Neither calculated nor measured, every value below is a machine-learned model's estimate of what the named method would find. Some random noise has been added.

Based on surrogate hybrid DFT (HSE06), the E<sub>bind</sub> (neutral defects, energy cost of separating the pair) for the (Na<sub>i</sub>–Ga<sub>Si</sub>) defect complex in zincblende Si<sub>0.5</sub>Ge<sub>0.5</sub> (an ordered alloy) is estimated at 1.5 eV.
In this work, the E_bind for neutral defects (isolated defects minus complex) for the Re–Na complex (Re_Ge–Na_Ge) in zinc blende Si0.5Ge0.5 (F-43m, no. 216, ordered arrangement of the alloy atoms) at the surrogate hybrid DFT (HSE06) level is 1.2 eV.
The surrogate hybrid DFT (HSE06) functional places the binding energy (positive if they attract) (between neutral defects) for As on Si's site next to interstitial Nb in diamond cubic Si (Fd-3m) at about 0.8 eV.
Based on surrogate hybrid DFT (HSE06), the interstitial-to-cluster binding energy for the defect in diamond-cubic Ge made by adding one Al atom in an interstitial position to the vacancy-centred Se3V cluster (remark: all defects neutral) is estimated at 2.9 eV.
With exchange and correlation described by surrogate hybrid DFT (HSE06), the binding energy of the complex (positive if bound) for neutral defects for a nearest-neighbor Ge_Si–Zn_Si pair in diamond cubic silicon (#227) is about 0.0 eV.
The short answer is that the surrogate hybrid DFT (HSE06) binding energy of the complex (positive = bound) for neutral pair from neutral constituents for P on Si's site next to interstitial Ag in zinc-blende SiGe (F-43m, an ordered alloy) is about 0.4 eV.
The surrogate hybrid DFT (HSE06) result for the incremental interstitial binding energy of a single H interstitial held at a cluster of four Ge substituted next to a vacancy in diamond cubic Si (Fd-3m) (remark: all defects neutral) is 2.42 eV.
Surrogate hybrid DFT (HSE06) | the complex formed when Na at an interstitial site joins the Mg4V complex in diamond cubic Si (Fd-3m) (remark: all defects neutral) | stepwise interstitial binding energy | about 2.0 eV
This section concerns a dopant-vacancy complex of composition AsBi2V in germanium, whose total binding energy (neutral cluster relative to all its separate neutral parts, positive if bound) in surrogate hybrid DFT (HSE06) is 4.9 eV.
Method: surrogate hybrid DFT (HSE06); property: binding energy of the added interstitial; structure: one Cu atom in an interstitial position held at a cluster of four P substituted next to a vacancy in Ge (remark: all defects neutral); value: 3.6 eV.
With the surrogate hybrid DFT (HSE06) functional, the association energy for neutral pair from neutral constituents (energy cost of separating the pair) for fluorine on the germanium site next to the boron interstitial in zinc-blende SiGe (alloy in an ordered configuration) works out to 4.2 eV.
Within surrogate hybrid DFT (HSE06), the binding energy of the complex (neutral pair from neutral constituents, energy released on pairing) for the Cl$_{i}$–Cr$_{i}$ center in silicon comes to about 0.5 eV.
For the Cr_Si–S_i center in diamond cubic elemental silicon, surrogate hybrid DFT (HSE06) gives the binding energy (neutral pair from neutral constituents, energy released on pairing) as about 1.2 eV.
Surrogate hybrid DFT (HSE06) puts the pairing energy (neutral pair from neutral constituents, positive if bound) for a nearest-neighbor Al(Si)–Au(Si) pair in diamond cubic Si (Fd-3m) at 0.78 eV.
[surrogate hybrid DFT (HSE06)] The pairing energy for neutral pair from neutral constituents (positive means attraction) for Cr on Ge's site next to Ga on Ge's site in diamond-cubic Ge (Fd-3m) is 0.24 eV.
The surrogate hybrid DFT (HSE06) functional places the binding energy Eb (energy released on pairing) for neutral defects for the Co_i-Cd_Si associate in silicon (Si) at 1.6 eV.
For the complex formed when the Hf_i defect joins a vacancy decorated with three Bi on adjacent substitutional sites in diamond-cubic Ge (Fd-3m), the surrogate hybrid DFT (HSE06) incremental binding energy (separate cluster and interstitial minus the combined complex, all neutral) is 1.22 eV.
